Calculated results with some random noise added

formula & symmetry & system & theory & remark & result \\
\hline
ferroelectric orthorhombic HfO$_{2}$ & - & Al-Y pair (Al$_\text{Hf}$–Y$_\text{Hf}$) & approximate HSE06 & the host may rearrange around Al_Hf–Y_Hf(+2); the host may rearrange around Al_Hf–Y_Hf(+1) & (+/2+) double donor level below the conduction band 5.7 eV \\
α-Al$_{2}$O$_{3}$ & R-3c & C-F pair (C$_\text{O}$–F$_\text{O}$) & approximate HSE06 & - & pair binding energy (isolated defects minus complex) for C$_\text{O}^{-}$ + F$_\text{O}^{+}$ → (C$_\text{O}$-F$_\text{O}$)$^{0}$ 0.63 eV \\
monoclinic ZrO$_{2}$ & - & Cl-H pair (Cl$_\text{O}$–H$_\text{i}$) & approximate HSE06 & - & pair binding energy (isolated defects minus complex) for Cl$_\text{O}^{0}$ + H$_\text{i}^{-}$ → (Cl$_\text{O}$-H$_\text{i}$)$^{-}$ 0.54 eV \\